Surrogate-model predictions

Formula; Space group; Case; Functional; Remark; Result
wurtzite GaN; P63mc; Sn on Ga's site next to interstitial Be; surrogate HSE06; -; binding energy (positive if they attract) (between neutral defects) 0.06 eV
α-Al2O3; R-3c, no. 167; substitutional strontium on the aluminum site paired with substitutional magnesium on the aluminum site; estimated HSE06; -; binding energy (positive if they attract) (Mg_Al(-1) + Sr_Al(-1) → Mg_Al–Sr_Al(-2)) -0.44 eV
InP; -; fluorine at an interstitial site paired with substitutional aluminum on the indium site; ML-HSE06; shallow levels aren't counted; transition level above valence band (+1/-1) 0.41 eV
3C-SiC; F-43m; F on C's site next to interstitial Ni; surrogate HSE06; -; binding energy (positive if they attract) (between neutral defects) 0.95 eV
monoclinic HfO2; -; substitutional yttrium on the hafnium site paired with substitutional indium on the hafnium site; estimated HSE06; -; binding energy (positive if they attract) (Fermi level at the host's own trapped hole's level) 0.85 eV
SiGe; F-43m; Bi migration by the interstitial mechanism, ordered zinc-blende, charge 0; surrogate HSE06; -; migration barrier 1.5 eV
β-Ga2O3; C2/m, no. 12; lithium at an interstitial site paired with substitutional sodium on the gallium site; ML-estimated HSE06; -; binding energy (positive if they attract) (Na_Ga(-2) + Li_i(+1) → Na_Ga–Li_i(-1)) 1.28 eV
SnO; P4/nmm; vanadium migration by the interstitial mechanism, tetragonal, charge +5; ML-estimated HSE06; -; migration barrier 1.2 eV
C; Fd-3m; Mg on C's site next to Pd on C's site; ML-estimated HSE06; -; binding energy (positive if they attract) (Mg_C(0) + Pd_C(0) → Mg_C–Pd_C(0)) 6.47 eV
hafnon (HfSiO4); -; substitutional nitrogen on the oxygen site paired with substitutional arsenic on the hafnium site; ML-estimated HSE06; shallow levels aren't counted; transition level above valence band (+3/+2) 0.89 eV
monoclinic ZrO2; -; nickel at an interstitial site paired with substitutional strontium on the zirconium site; ML-estimated HSE06; -; binding energy (positive if they attract) (Sr_Zr(-1) + Ni_i(+2) → Sr_Zr–Ni_i(+1)) 1.4 eV
diamond-cubic Ge; Fd-3m; C on Ge's site next to vanadium (V, which isn't a vacancy) on Ge's site; estimated HSE06; shallow levels aren't counted; transition level above valence band (+1/-1) 0.21 eV
wurtzite BeO; -; chlorine at an interstitial site paired with substitutional molybdenum on the beryllium site; estimated HSE06; -; binding energy (positive if they attract) (Mo_Be(-2) + Cl_i(-1) → Mo_Be–Cl_i(-3)) 1.01 eV
beta-Si3N4; P63/m; P on N's site next to Zr on Si's site; ML-predicted HSE06; shallow levels aren't counted; transition level below conduction band (+1/0) 4.51 eV
A-La2O3; -; vanadium at an interstitial site paired with substitutional aluminum on the lanthanum site; ML-predicted HSE06; -; binding energy (positive if they attract) (Al_La(0) + vanadium_i(+5) → Al_La–vanadium_i(+5)) 1.34 eV
Sc2O3; Ia-3; Y migration by the vacancy mechanism, bixbyite, on Sc's site, paired with a vacancy of Sc, charge -3; ML-r²SCAN; -; migration barrier 2.75 eV
ZnTe; -; potassium at an interstitial site paired with substitutional phosphorus on the zinc site; ML-HSE06; -; binding energy (positive if they attract) (Fermi level at the conduction band's bottom) 0.7 eV
bixbyite In2O3; Ia-3, no. 206; substitutional tin on the indium site paired with substitutional bromine on the oxygen site; ML-estimated HSE06; -; binding energy (positive if they attract) (Fermi level at the conduction band's bottom) -0.59 eV